Calculated results with some random noise added

HfSiO4 (I41/amd), La on Hf's site next to a vacancy of O
functional: approximate HSE
(+2/+1) CTL above the VBM: -0.04 eV

diamond-cubic silicon, diffusion of interstitial In, singly positive
functional: approximate HSE
Em (3D): 1.34 eV

2H-MoS2 (P63/mmc), Nb on Mo's site next to P on S's site
functional: approximate HSE
complex binding energy (n-type limit, EF = Ec, positive = bound): -0.8 eV

beta-gallium oxide, vacant O site neighboring C replacing O
functional: approximate HSE
remark: C_O–v_O(+6) may not be converged; the host may rearrange around C_O–v_O(+4); the host may rearrange around C_O–v_O(+6)
(+6/+4) CTL above the VBM: 1.57 eV

α-Al2O3 (R-3c), Ca on Al's site next to Ca on Al's site
functional: approximate HSE
remark: the host may rearrange around Ca_Al–Ca_Al(+2); the host may rearrange around Ca_Al–Ca_Al(+1)
(+2/+1) CTL above the VBM: 0.49 eV

zinc-blende aluminum arsenide (#216), C replacing As neighboring C replacing As
functional: approximate HSE
complex binding energy (n-type limit, EF = Ec, positive = bound): -0.51 eV

diamond-cubic carbon, diffusion of interstitial Cu, singly positive
functional: approximate r²SCAN
remark: The lowest form's or the saddle's largest moves, in the smaller cell and then in HSE06, add up to over 0.8 Å, so HSE06's value is less sure
Em (3D): 0.36 eV

cubic yttrium oxide, Si replacing Y neighboring Ge replacing Y
functional: approximate HSE
complex binding energy (Ge(Y)• + Si(Y)• → (Ge(Y)–Si(Y))••, positive = bound): 0.8 eV